Approximate values: calculated results with some random noise added.

The binding energy (neutral defects, energy released on pairing) that approximate hybrid DFT (HSE06) assigns to O at the N position complexed with a B vacancy in hexagonal boron nitride (remark: v_B can rearrange into a lower defect) is 5.8 eV.
Using approximate hybrid DFT (HSE06), we find that the binding energy (neutral defects, energy released on pairing) for S on O's site next to Sr on Hf's site in monoclinic HfO2 (P21/c) (remark: the host may rearrange around Sr_Hf(0)) is about 3.21 eV.
The predicted binding energy (neutral defects, energy released on pairing) for F at the O position complexed with a H interstitial in hafnon (hafnium(IV) silicate), using approximate hybrid DFT (HSE06), is about 4.5 eV.
At the approximate hybrid DFT (HSE06) level, the binding energy (neutral defects, energy released on pairing) for an oxygen divacancy in α-quartz germanium(IV) oxide (P3₁21) is about 0.25 eV.
Modelling Sc at the Hf position complexed with Y at the Hf position in monoclinic hafnium(IV) oxide (P2₁/c) with approximate hybrid DFT (HSE06), one finds that the binding energy (neutral defects, energy released on pairing) is about 0.54 eV.
The approximate hybrid DFT (HSE06) functional places the binding energy (neutral defects, energy released on pairing) for B at the Si position complexed with an O interstitial in beta-trisilicon tetranitride (remark: B_Si–O_i(0) can rearrange into a lower defect; B_Si–O_i can rearrange into a lower defect) at 1.7 eV.
For reference, the approximate hybrid DFT (HSE06) binding energy (neutral defects, energy released on pairing) for Zn at the Al position complexed with an Al vacancy in aluminium nitride (remark: Zn_Al–v_Al can rearrange into a lower defect; v_Al can rearrange into a lower defect) is about 0.62 eV.
The approximate hybrid DFT (HSE06) functional places the binding energy (neutral defects, energy released on pairing) for a substitutional Al dopant complexed with a substitutional Au dopant in elemental silicon at 1.40 eV.
Next is a substitutional Ga dopant complexed with a substitutional Sb dopant in elemental silicon, where approximate hybrid DFT (HSE06) puts the binding energy (neutral defects, energy released on pairing) at 1.1 eV.
The value we adopt for the approximate hybrid DFT (HSE06) binding energy (neutral defects, energy released on pairing) of a native O interstitial complexed with a native O interstitial in bixbyite diindium trioxide (Ia3̄) is -0.3 eV.
Turning to a substitutional Bi dopant complexed with a substitutional Te dopant in elemental silicon, the approximate hybrid DFT (HSE06) binding energy (neutral defects, energy released on pairing) amounts to 0.8 eV.
The binding energy (neutral defects, energy released on pairing) obtained with approximate hybrid DFT (HSE06) for Si at the La position complexed with a native O interstitial in A-type lanthanum sesquioxide is about 2.8 eV.
Our approximate hybrid DFT (HSE06) estimate of the binding energy (neutral defects, energy released on pairing) for F at the O position complexed with Hf at the Zr position in m-zirconium(IV) oxide is about 0.4 eV.
For a substitutional Be dopant complexed with a substitutional P dopant in diamond (carbon), approximate hybrid DFT (HSE06) gives the binding energy (neutral defects, energy released on pairing) as 5.1 eV.
Turning to Mg on Hf's site next to Y on Hf's site in HfO2 (Pca21) (remark: the host may rearrange around Mg_Hf(0)), the approximate hybrid DFT (HSE06) binding energy (neutral defects, energy released on pairing) amounts to 1.53 eV.
Method: approximate hybrid DFT (HSE06); property: binding energy (neutral defects, energy released on pairing); structure: Mg at the Sc position complexed with Zr at the Sc position in cubic scandium sesquioxide; value: about 5.03 eV.
